# A fitted model's guesses

Q: What does ML-r²SCAN give for Ca$_4$MgGeB$_2$Pd$_{12}$ in Ima2, orthorhombic?
A: The shear modulus is 37 GPa.

Q: What does ML-r²SCAN give for Sc$_3$Ta$_2$Pb$_2$B$_8$ in Pmmm, orthorhombic?
A: The shear modulus is 91 GPa.

Task: estimate the ML-r²SCAN result for Li$_2$Zn$_3$Ge in P4$_3$32, cubic.
Answer: shear modulus 40 GPa

Q: What does ML-r²SCAN give for Pt$_3$Cu$_5$ in Cmmm, orthorhombic?
A: The shear modulus is 61 GPa.

Task: estimate the ML-r²SCAN result for Ti14Mn3Al2S8 in R-3m.
Answer: shear modulus 80 GPa

Q: What does ML-r²SCAN+rVV10 give for Ca$_3$Au$_2$Sb$_2$ in I4/mmm, tetragonal?
A: The shear modulus is 25 GPa.

Task: estimate the ML-r²SCAN+rVV10 result for BaScGa in P2$_1$3, cubic.
Answer: shear modulus 19 GPa

Task: estimate the ML-r²SCAN+rVV10 result for La$_5$KTe$_4$ in R32, rhombohedral.
Answer: shear modulus 21 GPa

Task: estimate the ML-r²SCAN+D4 result for CuS2Cl in P21/c.
Answer: shear modulus 14 GPa

Q: What does ML-r²SCAN give for Co$_4$SnSb$_{12}$ in Fdd2, orthorhombic?
A: The shear modulus is 54 GPa.

Task: estimate the ML-r²SCAN result for HfRh6Si4 in I4/mmm.
Answer: shear modulus 92 GPa

Q: What does ML-r²SCAN give for NaYSe$_2$ in R$\bar{3}$m, rhombohedral?
A: The shear modulus is 29 GPa.